Estimated by a model fitted to DFT

Gd₂BiO₂ (101) [I4/mmm] on KHoS₂ (0001) [R3̄m] / ML-predicted r2SCAN+rVV10 (remark: this method failed a lab check: work of separation) / work of separation 1 J/m^2
VB (001) [Cmcm] on Cr (100) [Im3̄m] / ML-predicted r2SCAN+rVV10 / work of separation 4.9 J/m^2
P63/mmc Hf(10-11) on P63/mmc RhTe(10-10) / ML-predicted r2SCAN+rVV10 / work of separation 3.5 J/m^2
Bi₂Ru₂O₇ (111) [Fd3̄m] on Ge₂As₂Te₅ (0001) [P3̄m1] / ML-predicted r2SCAN+rVV10 (remark: this method failed a lab check: work of separation) / work of separation 0.7 J/m^2